Learned estimates of DFT results for known or invented materials (not simulated directly):

cubic GaP (110)/tetragonal Cu₂CdSiTe₄ (001) interface
functional: ML-r²SCAN+rVV10 with HSE06 band edges
hole barrier from GaP into Cu₂CdSiTe₄: -0.9 eV

Pb₂SrO₃ in Pcca, Pb_Sr + Sr_Pb antisite pair, charge: 0
functional: ML-r²SCAN+rVV10
energy cost of swapping two nearby atoms: 1.0 eV

melt-quenched amorphous Se₆₁In₂₅Zn₁₄
functional: ML-r²SCAN+rVV10
remark: a learned potential made the glass
ρ: 5.3 g/cm^3

Ag in Fm-3m, dilute Ta solute
functional: ML-DFT-r2SCAN
E_sol relative to the pure solute element: 2.2 eV

OsTmB₂ in Pnma
functional: ML-DFT-r2SCAN
shear modulus of elasticity: 144 GPa

Li (110) on top of rutile-type SiO₂ (110)
functional: ML-r²SCAN+rVV10
remark: this method failed a lab check
work of separation: 1.7 J/m^2

ErPt2 on Si(001), with segregated In
functional: ML-r²SCAN with HSE06 band edges
remark: this method failed a lab check; 4f levels left out
barrier height Φ_Bn: 0.5 eV

melt-quenched amorphous SnO₂-HfO₂-ZnO (32 mol% HfO₂ and 7 mol% ZnO, balance SnO₂)
functional: ML-DFT-r2SCAN
remark: a learned potential made the glass
static k value: 16

Cu₂CeRbF₈ in I422
functional: ML-r²SCAN+U
predicted bandgap energy: 0.1 eV

Al₀.₂₅Ga₀.₇₅As₀.₈₁₂₅P₀.₁₈₇₅/GaP₀.₆₈₇₅As₀.₃₁₂₅ heterojunction on GaP(001)
functional: ML-HSE06 + SOC
remark: this method failed a lab check
electron barrier from Al₀.₂₅Ga₀.₇₅As₀.₈₁₂₅P₀.₁₈₇₅ into GaAs₀.₃₁₂₅P₀.₆₈₇₅: 0.1 eV

SnAu₄AgMg₂ in R3̄m, (101̄1) slab
functional: ML-RPBE
RPBE ΔE_ads(*S): -0.5 eV

KNbO₃/SrSn₀.₇₅Zr₀.₂₅O₃ heterojunction on LaIn₀.₅Lu₀.₅O₃(001)
functional: an ML model of a dielectric-dependent hybrid + SOC
remark: this method failed a lab check
hole barrier from KNbO₃ into SrZr₀.₂₅Sn₀.₇₅O₃: 0.8 eV

Mg (0001) on top of corundum-type Ga₂O₃ (011̄2)
functional: ML-r²SCAN+rVV10 with HSE06 band edges
barrier height Φ_Bn: 0.3 eV

NbGaCa₄O₈ in P2₁/c
functional: ML-DFT-r2SCAN
effective mass of electrons: 2.2 mₑ

GaBa₂Na₂Ge₂ in C2/m
functional: ML-DFT-r2SCAN
predicted bandgap energy: 0.0 eV

PdZrRe₅ in P4₂/mcm
functional: ML-DFT-r2SCAN
heat of formation: -0.1 eV per atom

Pd₃Mn in Pm3̄m
functional: ML-DFT-PBEsol
bulk resistivity at room temperature: 12 μΩ-cm

Mn₂V₄Ga₃Co₂SiIr₄ in P4̄m2
functional: ML-DFT-r2SCAN
shear modulus of elasticity: 89 GPa

Bi12SiO20 in I23, P on Si's site
functional: ML-DD-RSH-CAM
remark: further charges may be stable
charge-state transition level (+/0) referenced to the VBM: 4.3 eV

Ba3TiO5 in P4/ncc, Ce on Ba's site
functional: an ML model of the study of a defect (r²SCAN, against HSE06's band edges, with one trapped carrier's self-interaction removed)
remark: further charges may be stable
defect formation energy for a midgap Fermi level, minimized over the allowed atomic chemical potentials: -1.0 eV

RuW₈ in I4/mmm, (110) slab
functional: ML-RPBE
RPBE ΔE_ads(*H): -0.7 eV

amorphous Ta79S21 oxide
functional: ML-r²SCAN with HSE06's shift
remark: a learned potential made the glass; this method failed a lab check
predicted Tauc-plot optical bandgap: 4.6 eV

Ca₄GeN₄ in P2/m, (112̄) slab
functional: ML-RPBE
RPBE ΔE_ads(*H): -0.8 eV

Ba₂XeO₆ in Fm3̄m, (111) slab, from the bulk band edges
functional: ML-DFT-HSE06
ionisation energy: 5.8 eV

Be₃Rh₂ in R3̄c
functional: ML-DFT-r2SCAN
compression modulus: 200 GPa

Cd₀.₅₆₂₅Hg₀.₄₃₇₅S/Al₀.₂₅In₀.₇₅P heterojunction on GaP(001)
functional: ML-HSE06 + SOC
remark: this method failed a lab check
hole barrier from Hg₀.₄₃₇₅Cd₀.₅₆₂₅S into In₀.₇₅Al₀.₂₅P: -0.4 eV

Sc4Ag3Au in P-4c2, (001) surface
functional: ML-RPBE
*CH₃ adsorption energy ΔE from RPBE: 0.3 eV

SnCdTl₂Se₄ in I4̄2m
functional: ML-DFT-r2SCAN
compression modulus: 27 GPa

MgSiSb₂ in I4̄2d, Sb-on-Si antisite defect
functional: ML-DFT-HSE06
remark: further charges may be stable
charge-state transition level (+/0) referenced to the VBM: 1.0 eV

OsBa₃MoO₆ in C2/c
functional: ML-DFT-r2SCAN
compression modulus: 116 GPa

V₅Hf₂BaPO₂₀ in C2/c, (100) slab, from the bulk band edges
functional: ML-DFT-r2SCAN
ionisation energy: 8.2 eV

InAs/Al₀.₈₇₅Ga₀.₁₂₅As₀.₅₆₂₅P₀.₄₃₇₅ heterojunction on GaAs(001)
functional: ML-HSE06 + SOC
remark: this method failed a lab check
hole barrier from InAs into Al₀.₈₇₅Ga₀.₁₂₅As₀.₅₆₂₅P₀.₄₃₇₅: 1.0 eV